Estimated by a model fitted to DFT

At the surrogate HSE06 level, the N_O-Ta_Ga pair in β-Ga2O3 (space group C2/m) (remark: shallow levels aren't counted) shows a transition level above valence band (+3/+2) of 0.97 eV.

At the estimated HSE06 level, a nearest-neighbor pair of a carbon atom at an interstitial site and zirconium replacing an aluminum atom in θ-Al2O3 (space group C2/m) (remark: shallow levels aren't counted) shows a transition level above valence band (+2/+1) of 2.25 eV.

According to ML-estimated HSE06, a vacant O site immediately neighbouring Lu occupying one Ga site in InGaZnO4 (space group P2/m) (an ordered alloy) has an association energy for Lu_Ga(0) + v_O(0) → Lu_Ga–v_O(0) of -0.03 eV.

According to ML-predicted r2SCAN, interstitial rhenium diffusion in BN (space group P63/mmc) (hexagonal, charge +2) has a migration barrier of 0.62 eV.